Properties predicted by machine learning for real and hypothetical materials (not first-principles results).

Formula & Space group & System & Method & Remark & Result \\
\hline
HfCo2 on Ga2AsSb(110) & - & - & ML-r²SCAN with HSE06 band edges & this method failed a lab check & φBn 0.02 eV \\
non-crystalline Pb-doped La2O3 (18 cation % Pb) & - & - & ML-r²SCAN with HSE06's shift & a learned potential made the glass; this method failed a lab check & estimated Eg (Tauc) 3.23 eV \\
MoPt2Si3/GaAs(110) Schottky junction & - & - & ML-r²SCAN with HSE06 band edges & this method failed a lab check & φBn 0.73 eV \\
KTa0.25Nb0.75O3/La0.5Y0.5LuO3 on BaSnO3(001) & - & - & an ML model of a dielectric-dependent hybrid+SOC & this method failed a lab check & conduction-band offset (La0.5Y0.5LuO3 minus KTa0.25Nb0.75O3) 3.72 eV \\
Sc5InGa3 & P63/mcm & (0001) surface & ML-r²SCAN & - & surface energy 1.32 J m-2 \\
single-layer Bi2Te3 supported on TaS2 & - & - & ML-r²SCAN+rVV10 & - & ideal work of separation (unrelaxed) 0.29 J m-2 \\
amorphous Sc52Sb29Al19 oxide & - & - & ML-r²SCAN & a learned potential made the glass & form. energy -2.92 eV/atom \\
HfW3F10 & C2/m & O on the F site & an ML model of the study of a defect (r²SCAN+rVV10, against HSE06's band edges) & further charges may be stable & defect formation energy E_f (EF at midgap, most favorable chemical potentials) 0.38 eV \\
CuZrTaO4 & Imma & Cu(i) migration, path: the easiest & ML-r²SCAN on a learned potential's paths & - & activation barrier for hopping 0.24 eV \\
Mg2Ni2Ge & C2/c & neutral vacant Ni site, Ni-rich conditions & ML-r²SCAN & - & defect formation energy 0.85 eV \\
non-crystalline Ti-Al-Hf-Zr-O (cation ratio Ti:Al:Hf:Zr = 42:29:15:14) & - & - & ML-r²SCAN+rVV10 & a learned potential made the glass & ρ 4.97 g/cc \\
non-crystalline Hf-Si-Ta-O (cation ratio Hf:Si:Ta = 52:41:7) & - & - & ML-r²SCAN with HSE06's shift & a learned potential made the glass; this method failed a lab check & estimated Eg (Tauc) 5.51 eV \\
Cu3C2 & Fddd & (010) surface & ML-r²SCAN & - & E_vac − EF 4.55 eV \\
B0.6La0.4O1.5/Si insulator-semiconductor interface & - & - & ML-r²SCAN with hybrid band edges & a learned potential made the glass; this method failed a lab check & conduction-edge offset (B0.6La0.4O1.5 minus Si) 2.57 eV \\
Ni2Al & Cmcm & - & ML-GGA-PBEsol & - & bulk elastic modulus 196 GPa \\
MgHgBrClF10 & P21212 & - & ML-r²SCAN & - & conduction-band effective mass 3.8 m_0 \\
MgSb2O6(100) (P42/mnm) deposited on HfO2(100) (P42/mnm) & - & - & ML-r²SCAN+rVV10 & this method failed a lab check & ideal work of separation 3.38 J m-2 \\
MgGaF6 & Fm-3m & - & ML-r²SCAN & - & bulk elastic modulus 83 GPa \\
TaB & Pnma & - & ML-r²SCAN & - & αV/3 at 300 K 4.8 10⁻⁶/K \\
SrMoO4(001) with an Al3Sc(111) overlayer & - & - & ML-r²SCAN+rVV10 & this method failed a lab check & ideal work of separation 0.92 J m-2 \\
single-layer GeSe supported on Pd(111) & - & - & ML-r²SCAN+rVV10 & - & ideal work of separation (unrelaxed) 2.26 J m-2 \\
Zn0.5625Mg0.4375Se/In0.125Al0.875P0.625Sb0.375 on Ge(001) & - & - & ML-HSE06+SOC & this method failed a lab check & conduction-band offset (In0.125Al0.875P0.625Sb0.375 minus Zn0.5625Mg0.4375Se) -0.04 eV \\
Zr0.6La0.4O1.8/InGaP2 insulator-semiconductor interface & - & - & ML-r²SCAN with hybrid band edges & a learned potential made the glass; this method failed a lab check & conduction-edge offset (Zr0.6La0.4O1.8 minus InGaP2) 1.72 eV \\
InAlN (In content 18.75%)/MgZnO (Mg content 12.5%) on Al0.375Ga0.625N(10−10) & - & - & ML-HSE06+SOC & this method failed a lab check & valence-band offset (In0.1875Al0.8125N minus Mg0.125Zn0.875O) -0.36 eV \\